Within ML-r²SCAN+rVV10 with HSE06 band edges, CdTe (110) (F-43m)/Ba2ZnN2 (110) (I4/mmm), fit 2 is found to have a valence band offset Ev(CdTe) − Ev(Ba2ZnN2) of -0.17 eV.
Within ML-DFT (r2SCAN), Zr4SiGeB2N10 (C2) is found to have an estimated bandgap of 1.75 eV.
Within ML-DFT (r2SCAN), AgGa8N32Si15 (P1) is found to have a bulk modulus B0 of 201 GPa.
the Mo2B (101)/Ta (110) interface was studied in ML-r²SCAN+rVV10 (remark: this method failed a lab check), where its separation work equals 5.25 J/m².
Within ML-DD-RSH-CAM, K_Sr in La2O7Sc2Sr (I-4) (remark: further charges may be stable) is found to have a donor level (0/1+) above Ev of 1.19 eV.
Pm-3m ScF3(110) on P63/m Ca5P3O12F(0001) was studied in ML-r²SCAN+rVV10 with HSE06 band edges, where its valence band offset Ev(ScF3) − Ev(Ca5P3O12F) equals -2.58 eV.
BiCu3O2(0001) (R-3m) was studied in ML-r²SCAN+U+rVV10, where its IP equals 4.81 eV.
Within ML-r²SCAN+rVV10, amorphous Nb44Zr43Ba13 oxide (remark: a learned potential made the glass) is found to have a material density of 5.05 g/cm^3.